# Learned estimates of DFT results for possibly hypothetical materials (not calculations)

c-BN (110)/Ti₃Sb interface
functional: ML-DFT (r2SCAN)
interfacial energy: 2.24 J/m^2

TiN (001) coating on MgCO₃ (101̄4)
functional: ML-r²SCAN+rVV10
remark: this method failed a lab check
work of separation W_sep: 0.52 J/m^2

GaSb–In₀.₅₆₂₅Al₀.₄₃₇₅As heterointerface, (110) orientation, at the in-plane lattice constant of InP
functional: ML-HSE06+SOC
remark: this method failed a lab check
conduction band step from GaSb to In₀.₅₆₂₅Al₀.₄₃₇₅As: -0.28 eV

ordered SiSe₀.₅S₁.₅ in Cm, #8
functional: ML-r²SCAN+rVV10
CBM effective mass: 0.80 mₑ

a-In₅As₇₇Te₄Se₁₄ (at.%)
functional: ML-r²SCAN+rVV10
remark: a learned potential made the glass
modulus of elasticity in tension: 27.4 GPa

Ca4Bi2Al8Te13 in I-4
functional: ML-hybrid DFT (HSE06)
estimated E_gap: 2.34 eV

La2AgSnTe2Br5 in P-1
functional: ML-r²SCAN+rVV10
CBM effective mass: 0.91 mₑ

Pt₂Sr₃Sb₄ in C2/m, #12
functional: ML-r²SCAN+rVV10
K_0: 58 GPa

Zn₃Si₅SnS₃ in I4/mcm, #140, 300 K
functional: ML-r²SCAN+rVV10
monoisotopic lattice thermal conductivity: 7.3 W m-1 K-1

IrWFeTa in F4̄3m, #216
functional: ML-DFT (r2SCAN)
shear modulus G: 89 GPa

Al₃Sc (111) coating on graphite-structured C (0001)
functional: ML-r²SCAN+rVV10
remark: this method failed a lab check
work of separation W_sep: 0.37 J/m^2

RuLa₂BaO₇ in P2₁/c, #14
functional: ML-DFT (r2SCAN)
CBM effective mass: 14.4 mₑ

a-Pb₂₈Te₃₀Se₂₉S₁₃ (at.%)
functional: ML-r²SCAN+rVV10
remark: a learned potential made the glass
mass density (ρ): 6.12 g/cc

Fe₂Nd₄TeO₁₂ in C2/c, #15
functional: ML-hybrid DFT (HSE06)
remark: without LO-TO splitting
highest optical phonon frequency at Γ: 740 1/cm

Nb15.3In11.7Sr8.5O64.4 glass
functional: ML-r²SCAN+rVV10
remark: a learned potential made the glass
modulus of elasticity in tension: 76 GPa

amorphous Mg37Si33Sr30 oxide
functional: ML-DFT (r2SCAN)
remark: a learned potential made the glass
energy of formation (E_form): -3.07 eV per atom

AlAs0.75Sb0.25/AlAs0.1875P0.8125 on In0.3125Ga0.6875P(001)
functional: ML-HSE06+SOC
remark: this method failed a lab check
conduction band step from AlAs₀.₇₅Sb₀.₂₅ to AlAs₀.₁₈₇₅P₀.₈₁₂₅: -0.17 eV

Pb(111) on SrHfO3(001) (orthorhombic perovskite structure)
functional: ML-r²SCAN+rVV10
remark: this method failed a lab check
work of separation W_sep: 0.59 J/m^2

P-6m2 WC(10-10) on Cmc21 Bi2GeO5(110), fit 2
functional: ML-r²SCAN+rVV10
remark: this method failed a lab check
work of separation W_sep: 0.73 J/m^2

OsK₂Cs₃O₆ in C2/m, #12, neutral missing O atom, under oxygen-rich conditions
functional: ML-DFT (r2SCAN)
formation energy: 2.56 eV

PbZrO3/KTa0.25Nb0.75O3 on KNbO3(001)
functional: an ML model of a dielectric-dependent hybrid+SOC
remark: this method failed a lab check
conduction band step from PbZrO₃ to KTa₀.₂₅Nb₀.₇₅O₃: -0.96 eV

SnCdCu₂Te₂Se₂ in Fmm2, #42, (010) facet
functional: ML-DFT (r2SCAN)
γ_surf: 0.37 J/m^2

Cu10Sb3 in P63/m, (11-20) surface
functional: ML-DFT (PBEsol)
vacuum work function: 4.54 eV

TcRbCsF₆ in P3̄1c, #163
functional: ML-hybrid DFT (HSE06)
estimated E_gap: 4.60 eV